These calculated values have been blurred a little, so none is exact.

Note that the approximate DFT-r2SCAN E(solute at interface) − E(solute in bulk AlAs) for O in place of As at the interface of AlAs on GaAs(001) (1.56×10¹⁴ per cm²) (remark: a nearly equal site gives another shift) is -0.01 eV.
For a complex of a B atom occupying a Si lattice site and a F interstitial in α-quartz silicon dioxide (P3$_2$21) (remark: B_Si–F_i(-2) is lower with its parts further apart; B_Si–F_i can rearrange into a lower defect; F_i can rearrange into a lower defect), approximate DFT-r2SCAN gives the association energy (positive means attraction) for B$_{Si}^{-1}$ + F$_{i}^{-1}$ -> (B$_{Si}$–F$_{i}$)$^{-2}$ as about -1.38 eV.
With the approximate r2SCAN+rVV10 functional, the ideal work of separation (W$_{sep}$) for molybdenum(110) [Im-3m] with an YMg(110) [Pm-3m] overlayer works out to about 3.47 J/m².
At the approximate r2SCAN (VASP, relaxed, k points: 4) level, the energy change on segregation from the bulk for As_Si in the film at the a-Ti$_{0.50}$Si$_{0.50}$/Si interface (sample 6, site 11, neighbors: 5 Ti, 2 Si) is about -0.16 eV.
The approximate DFT-HSE06 E(solute at interface) − E(solute in bulk In$_{0.25}$Ga$_{0.75}$As) for Sb replacing As at the interface between In$_{0.25}$Ga$_{0.75}$As and the GaAs(001) substrate (1.56 × 10¹⁴ atoms per square centimeter) is -0.1 eV.
With exchange and correlation described by approximate r2SCAN+rVV10, the work of adhesion (W$_{ad}$) for two-layer SiP$_2$S$_6$ (remark: this method failed a lab check: work of separation) is 0.14 J/m².
